Surrogate-model predictions

YSb (100) deposited on MoC (10-10) by ML-predicted r²SCAN+rVV10 => work of separation 1.68 J/m²
LaOCl (001) deposited on OsP2 (101) by ML-predicted r²SCAN+rVV10 => work of separation 0.7 J/m²
CoGa (111) deposited on KPrTe2 (0001) by ML-predicted r²SCAN+rVV10 (remark: this method failed a lab check: work of separation) => work of separation 0.58 J/m²
DyH2 (111) deposited on TaC (100) by ML-predicted r²SCAN+rVV10 => work of separation 2.07 J/m²
La2BiO2 (101) deposited on YNi2 (110) by ML-predicted r²SCAN+rVV10 => work of separation 2.37 J/m²
P63/mmc Ho(0001) on R-3m PdCoO2(0001) by ML-predicted r²SCAN+rVV10 => work of separation 5.9 J/m²
PbZrO3 (001) deposited on FeAs2 (101) by ML-predicted r²SCAN+rVV10 => work of separation 1.19 J/m²
Rb2SnCl6 (100) deposited on RbSmSe2 (0001) by ML-predicted r²SCAN+rVV10 => work of separation 0.45 J/m²
C2/m Pt3Si(11-1) on Pnma TlAgTe(001) by ML-predicted r²SCAN+rVV10 (remark: this method failed a lab check: work of separation) => work of separation 1.68 J/m²
CoSi2 (110) deposited on KAuO2 (011) by ML-predicted r²SCAN+rVV10 (remark: this method failed a lab check: work of separation) => work of separation 1.92 J/m²
Hf (10-10) deposited on PdCoO2 (01-12) by ML-predicted r²SCAN+rVV10 => work of separation 4.12 J/m²
Fd-3m SrPd2(100) on Pm-3m VIr3(100) by ML-predicted r²SCAN+rVV10 => work of separation 3.93 J/m²
Bi4Ge3O12 (110) deposited on ZnTe (110) by ML-predicted r²SCAN+rVV10 => work of separation 0.48 J/m²
Ba3SnO (100) deposited on YCrO3 (001) by ML-predicted r²SCAN+rVV10 (remark: this method failed a lab check: work of separation) => work of separation 1.55 J/m²
Cmcm NbB(111) on Fm-3m Pt(111) by ML-predicted r²SCAN+rVV10 => work of separation 4.98 J/m²
Ir2P (110) deposited on Mg (10-10) by ML-predicted r²SCAN+rVV10 => work of separation 2.94 J/m²